Surrogate-model predictions

Crystal, Space group, System, Functional, Remark, Result
α-quartz silica, P3221, nearest-neighbor Al_Si–H_i pair, ML-predicted HSE06, shallow levels aren't counted, E(2-/0) - E_VBM 6.41 eV
silicon-I, -, nearest-neighbor Ag_Si–C_i pair, ML-HSE06, shallow levels aren't counted, E(0/+) - E_VBM 0.27 eV
monoclinic hafnium oxide, -, nearest-neighbor Sr_Hf–Te_O pair, estimated HSE06, shallow levels aren't counted, E(2-/0) - E_VBM 2.6 eV
monoclinic HfZrO4 (HZO), Pc, "nearest-neighbor In_Hf–V_O pair, modeled as an ordered alloy", estimated HSE06, shallow levels aren't counted, E(+/2+) - E_VBM 0.39 eV
alpha-gallium nitride, -, nearest-neighbor Sc_Ga–Ta_Ga pair, ML-HSE06, shallow levels aren't counted, E(+/2+) - E_VBM 2.44 eV
cubic MgO (magnesium oxide), Fm-3m, nearest-neighbor F_O–Zr_Mg pair, surrogate HSE06, shallow levels aren't counted, E(0/+) - E_VBM 6.17 eV
zircon-type hafnium silicate, -, nearest-neighbor Ag_Si–Na_Si pair, estimated HSE06, shallow levels aren't counted, E(+/2+) - E_VBM 0.38 eV
rutile titanium dioxide, P42/mnm, nearest-neighbor Mg_Ti–Cr_i pair, ML-HSE06, shallow levels aren't counted, E(0/+) - E_VBM 1.83 eV
zinc-blende GaP, F-43m, In on Ga's site next to interstitial C, ML-estimated HSE06, shallow levels aren't counted, E(+/2+) - E_VBM 0.06 eV
2H-tungsten diselenide, P63/mmc, nearest-neighbor Ca_W–Ga_W pair, ML-HSE06, shallow levels aren't counted, E(2-/-) - E_VBM 0.71 eV
α-quartz germanium dioxide, -, nearest-neighbor Mn_Ge–N_O pair, ML-HSE06, shallow levels aren't counted, E(2+/3+) - E_VBM 0.57 eV
zinc blende indium phosphide, F-43m, nearest-neighbor Mg_In–Sb_In pair, ML-HSE06, shallow levels aren't counted, E(0/+) - E_VBM 1.09 eV
monoclinic zirconia, P21/c, nearest-neighbor V_O–V_O pair, ML-predicted HSE06, shallow levels aren't counted, E(0/+) - E_VBM 4.12 eV
β-Si3N4, P63/m, vacancy of N next to interstitial Mn, ML-predicted HSE06, shallow levels aren't counted, E(0/+) - E_VBM 2.35 eV
3C-silicon carbide, F-43m, nearest-neighbor Be_C–Mn_i pair, surrogate HSE06, shallow levels aren't counted, acceptor ionization energy (-/0) 2.12 eV
β-Ga2O3, C2/m, Mg on Ga's site next to Ta on Ga's site, estimated HSE06, shallow levels aren't counted, E(0/+) - E_VBM 3.79 eV